rhombohedral Rb4InO2F3 [R-3m]
functional: ML-r²SCAN
static relative permittivity: 8

cubic Y-Rh compound YRh3 [Pm-3m], (111)-oriented surface
functional: ML-r²SCAN
E_ads(S) from r2SCAN: -2.9 eV

tetragonal LiAlS2 (lithium aluminum sulfide) [I-42d], (110)-oriented surface
functional: ML-r²SCAN
ionization potential: 6.6 eV

AlMg on amorphous ZrO2 with 7 O/nm² between them
functional: ML-r²SCAN
remark: a learned potential made the glass
unrelaxed work of separation: 3.7 J/m2

tetragonal Ta-Pt-Cu compound Ta2Pt9Cu [P4/mmm]
functional: ML-r²SCAN
K_0: 265 GPa

RuSc/HfO2, interfacial oxygen 7 nm⁻²
functional: ML-r²SCAN
remark: a learned potential made the glass; this method failed a lab check
effective metal work function: 3.8 eV

monoclinic Mg5Y6O14 (magnesium yttrium oxide) [P2_1/c], antisite yttrium on the magnesium sublattice
functional: ML-r2SCAN with HSE06 band edges
remark: further charges may be stable
donor level (1+/0) above E_v: 5.1 eV

monoclinic Si5Te8 [C2/m], (31-1)-oriented surface
functional: ML-RPBE
RPBE-calculated hydrogen adsorption energy ΔE_H*: 0.1 eV

N8H5LiO4 [P21/c]
functional: ML-r2SCAN+rVV10
m_e*: 10 m₀

Nb6C5 contact on CdTe (001)
functional: ML-r2SCAN with HSE06 band edges
remark: this method failed a lab check
Schottky barrier to the conduction band: 0.3 eV

Ta3Lu/Al2O3
functional: ML-r²SCAN
remark: a learned potential made the glass; this method failed a lab check
effective metal work function: 3.5 eV

monoclinic Ba2ScPaSe6 (barium scandium protactinium selenide) [P2_1/c]
functional: ML-r2SCAN+rVV10
hole effective mass m_h*: 1.3 m₀

trigonal Mn6PdTi5Br36 (manganese palladium titanium bromide) [P321], (0001)-oriented surface
functional: ML-r²SCAN
specific surface energy: 0.0 J/m2

tetragonal Nb-Au compound NbAu4 [I4/m]
functional: ML-r²SCAN
remark: without LO-TO splitting
top zone-centre optical mode: 169 cm^-1

tetragonal La-Mn-Pt-Cu compound La2MnPt3Cu4 [P-4m2]
functional: ML-r²SCAN
plasma frequency: 2.9 eV

glassy 55.1SrO·36.8SiO2·8.1Y2O3
functional: ML-r²SCAN
remark: a learned potential made the glass
per-atom formation energy: -3.3 eV/atom